Estimates, from a fitted model

For each compound: ML-estimated volume per atom [Å³ per atom]; ML-estimated highest Raman-active frequency [cm^-1]; ML-estimated Debye temperature θ_D [K]; ML-estimated formation enthalpy [eV/atom]; ML-estimated thermal conductivity [W/mK]
Na3YbSi2O7 (P63/mmc): 12.9 993 480 -2.99 3.5
zirconium nitride fluoride: 12.4 678 513 -2.80 6.5
Ag$_{2}$SbH$_{9}$Ti$_{2}$S$_{3}$As$_{2}$: 14.9 1803 236 -0.28 1.3
K$_{5}$Pb$_{2}$O$_{6}$: 19.3 522 245 -1.43 1.6
Sb$_{2}$P$_{12}$S$_{2}$F$_{21}$: 17.4 850 203 -1.94 1.4
K$_{4}$SiSe$_{4}$: 32 433 175 -1.29 0.8
Mn$_{2}$CoN$_{2}$: 10.3 676 467 -0.33 11
LuInO$_{3}$: 13.6 630 399 -2.91 12
Cd$_{0.5}$Hg$_{0.5}$S: 25 310 179 -0.48 2.0
MgGaSiH: 16.3 1061 427 -0.10 6.3
MgSb$_{2}$: 30 253 208 -0.27 3.3
ReH$_{3}$C$_{2}$F$_{2}$O$_{2}$: 11.6 2970 212 -0.89 2.1
CeTeFO$_{4}$: 14.3 830 349 -2.60 2.4
K$_{2}$Ti$_{3}$SnO$_{9}$: 13.2 846 497 -2.83 2.3
Mn$_{2}$Sb$_{7}$Br$_{9}$O$_{11}$: 21 642 197 -1.29 1.4
NaCdAgF$_{6}$: 13.8 529 271 -1.95 1.8